| Crystal | Symmetry | Case | Method | Result |
|---|---|---|---|---|
| SrZnO2 (strontium zincate) | #156 | - | ML-r2SCAN | average lattice thermal conductivity κL at room temperature without isotope scattering (Boltzmann transport equation, r2SCAN) 7 W m-1 K-1 |
| NaNbO2(TeO4)·H2O | #14 | - | ML-r2SCAN | average lattice thermal conductivity κL at room temperature without isotope scattering (Boltzmann transport equation, r2SCAN) 2.2 W m-1 K-1 |
| Ga11Cu3Bi6Te6Se4 | #9 | - | ML-r2SCAN+rVV10 | average lattice thermal conductivity κL at room temperature without isotope scattering (Boltzmann transport equation, r2SCAN) 2.5 W m-1 K-1 |
| K5Pb3AuI12 | Pm | temperature: 300 | ML-r2SCAN | average lattice thermal conductivity κL at room temperature without isotope scattering (Boltzmann transport equation, r2SCAN) 0.24 W m-1 K-1 |
| AgSbS2 (silver antimony disulfide) | #148 | - | ML-r2SCAN | average lattice thermal conductivity κL at room temperature without isotope scattering (Boltzmann transport equation, r2SCAN) 0.6 W m-1 K-1 |
| Bi2SeS2 | #166 | temperature: 300 | ML-r2SCAN | average lattice thermal conductivity κL at room temperature without isotope scattering (Boltzmann transport equation, r2SCAN) 2.2 W m-1 K-1 |
| Al2GeTe | #122 | 300 K | ML-r2SCAN | lattice thermal conductivity κl in the absence of isotopic disorder 24 W m-1 K-1 |
| Ac2Pd2O7 | #227 | - | ML-r2SCAN | average lattice thermal conductivity κL at room temperature without isotope scattering (Boltzmann transport equation, r2SCAN) 7 W m-1 K-1 |